trigonal IrBi2 [#164]
functional: ML-r2SCAN+rVV10
intraband plasma frequency: 5.01 eV

tetragonal La4FeRu3Si4 [#115]
functional: ML-r2SCAN meta-GGA
intraband plasma frequency: 2.17 eV

triclinic TmHf3CuAsO5 [#1]
functional: ML-r2SCAN meta-GGA
intraband plasma frequency: 2.46 eV

hexagonal Sr4Zn2Ni5Ir3 [#187]
functional: ML-r2SCAN meta-GGA
intraband plasma frequency: 2.77 eV

monoclinic NiBSb2 [#10]
functional: ML-r2SCAN+rVV10
intraband plasma frequency: 4.89 eV

orthorhombic Au3Pb2Te2 [#59]
functional: ML-r2SCAN+rVV10, from the Fermi surface
mean free-carrier plasma frequency ωpl: 3.43 eV

orthorhombic DyIrGa4 [#63]
functional: ML-r2SCAN meta-GGA
intraband plasma frequency: 4.68 eV

orthorhombic La4Rh3Si [#25]
functional: ML-r2SCAN meta-GGA
intraband plasma frequency: 2.90 eV

Ca6MgZn [I4/mmm]
functional: ML-r2SCAN meta-GGA
intraband plasma frequency: 4.09 eV

orthorhombic Na3Mg7Al5In13 [#51]
functional: ML-r2SCAN meta-GGA
intraband plasma frequency: 4.63 eV

tetragonal Ca6PdCu [#139]
functional: ML-r2SCAN meta-GGA
intraband plasma frequency: 3.82 eV

Hf2Ti3Ga4 [P21/c]
functional: ML-r2SCAN meta-GGA
intraband plasma frequency: 2.19 eV

trigonal Zr6O2N [#162]
functional: ML-r2SCAN meta-GGA
intraband plasma frequency: 2.66 eV

trigonal Sc16Cu3Ag9Pt8 [#164]
functional: ML-r2SCAN meta-GGA
intraband plasma frequency: 3.21 eV

monoclinic Tm3Cu4Ga4 [#12]
functional: ML-r2SCAN meta-GGA
intraband plasma frequency: 4.08 eV

tetragonal ordered Ti0.5Hf0.5Ru [#123]
functional: ML-r2SCAN meta-GGA
intraband plasma frequency: 4.19 eV

orthorhombic Ca2La2Al3FePt3 [#71]
functional: ML-r2SCAN meta-GGA
intraband plasma frequency: 2.30 eV

trigonal Ti3Au2C2 [#164]
functional: ML-r2SCAN meta-GGA
intraband plasma frequency: 3.54 eV

tetragonal BaPt4Ge4 [#87]
functional: ML-r2SCAN meta-GGA
intraband plasma frequency: 2.81 eV

Mg2Sc5Cu3Ge [I4/m]
functional: ML-r2SCAN meta-GGA
intraband plasma frequency: 2.36 eV

hexagonal Ni8In4MoTe8 [#194]
functional: ML-r2SCAN+rVV10
intraband plasma frequency: 1.96 eV

cubic ZrFe4P12 [#204]
functional: ML-r2SCAN meta-GGA
intraband plasma frequency: 1.06 eV

monoclinic Y3Zn2In2 [#12]
functional: ML-r2SCAN meta-GGA
intraband plasma frequency: 3.16 eV

hexagonal Ti6Si2C [#189]
functional: ML-r2SCAN meta-GGA
intraband plasma frequency: 2.97 eV